| compound | space group | system | theory | formation energy [eV] |
|---|---|---|---|---|
| Al1 Cr1 O3 | R-3 | neutral O-site vacancy (V_O), O-rich chemical potentials | ML-r2SCAN+rVV10 | 6.17 |
| Co2RhSi | Fm-3m | neutral Co vacancy, Co-rich | ML-DFT-r2SCAN | 0.39 |
| Li1 Sb1 Sr4 Te3 | Pnma | neutral Te-site vacancy (V_Te), Te-rich chemical potentials | ML-r2SCAN+rVV10 | 4.63 |
| Al2 Te6 Zn3 | C2 | neutral Te-site vacancy (V_Te), Te-rich chemical potentials | ML-DFT-r2SCAN | 2.73 |
| Mg1 Mo1 O4 | P3_121 | neutral Mo-site vacancy (V_Mo), Mo-rich chemical potentials | ML-DFT-r2SCAN | 12.00 |
| As2 Ba1 Fe2 | I4/mmm | neutral As-site vacancy (V_As), As-rich chemical potentials | ML-DFT-r2SCAN | 3.53 |
| Ga1 Nb1 Zr1 | P6_3/mmc | neutral Nb-site vacancy (V_Nb), Nb-rich chemical potentials | ML-DFT-r2SCAN | 2.27 |
| La1 Si3 | Cmcm | neutral La-site vacancy (V_La), La-rich chemical potentials | ML-DFT-r2SCAN | 4.04 |
| Ba4 N1 P1 | P2/m | neutral P-site vacancy (V_P), P-rich chemical potentials | ML-DFT-r2SCAN | 2.94 |
| ordered In0.75Al0.25As | P-43m | neutral In-site vacancy (V_In), In-rich chemical potentials | ML-r2SCAN+rVV10 | 3.97 |
| Mo2FeB2 | P4/mbm | neutral Fe vacancy, Fe-rich | ML-DFT-r2SCAN | 1.90 |
| Pt1 Te4 Th4 | P4/mcc | neutral Pt-site vacancy (V_Pt), Pt-rich chemical potentials | ML-DFT-r2SCAN | 2.94 |
| ScZrTaO6 | P42nm | neutral O vacancy, O-rich | ML-DFT-r2SCAN | 6.90 |
| Al2 O8 V3 | Cmce | neutral O-site vacancy (v_O), O-rich chemical potentials | ML-DFT-r2SCAN | 5.69 |
| Hf4 Ni3 Pd1 | Pmm2 | neutral Ni-site vacancy (V_Ni), Ni-rich chemical potentials | ML-DFT-r2SCAN | 1.98 |
| Eu8 N5 O25 Ti12 | P4_2 | neutral O-site vacancy (V_O), O-rich chemical potentials | ML-DFT-r2SCAN | 5.65 |